- ScNbO4 [Pnc2], interstitial H: ML-DD-RSH-CAM (remark: further charges may be stable) (+/0) donor level above the valence band 4.79 eV
- Zn₂TeS [Cm], zinc-site yttrium: ML-r²SCAN with HSE06 band edges (remark: further charges may be stable) (+/0) donor level above the valence band 2.02 eV
- Cd₄BeSe₅ [I4̄], cadmium-site manganese: ML-r²SCAN+rVV10 with HSE06 band edges (remark: further charges may be stable) (+/0) donor level above the valence band 0.03 eV
- Ca₃ZnO₄ [Pm3̄m], zinc-site aluminum: ML-r²SCAN with HSE06 band edges (remark: further charges may be stable) (+/0) donor level above the valence band 3.26 eV
- ZnGd₂Se₄ [Fd3̄m], selenium self-interstitial: ML-HSE06 (remark: further charges may be stable) (+/0) donor level above the valence band 0.35 eV
- strontium orthosilicate (Sr₂SiO₄) [P2₁/c], strontium-site lanthanum: ML-DD-RSH-CAM (remark: further charges may be stable) (+/0) donor level above the valence band 7.24 eV
- Mg₅O₄S [Immm], oxygen vacancy: ML-HSE06 (remark: further charges may be stable) (+/0) donor level above the valence band 2.88 eV
- alumina (Al₂O₃) [R3̄c], aluminum-site iron: ML-HSE06 (remark: further charges may be stable) (+/0) donor level above the valence band 1.09 eV